Estimated by a model fitted to DFT

[surrogate HSE06 hybrid DFT] monoclinic HfO2 [P2_1/c], substitutional F on the O site paired with substitutional La on the Hf site (F_O–La_Hf) (remark: shallow levels aren't counted): (2+/1+) charge transition level above the VBM = 0.2 eV
[ML-HSE06 hybrid DFT] 4H-SiC, substitutional Al on the C site paired with substitutional Ti on the Si site (Al_C–Ti_Si): binding energy Eb ((Al_C–Ti_Si)^1+ from Al_C^1+ + Ti_Si^0, energy cost of separating the pair) = 0.75 eV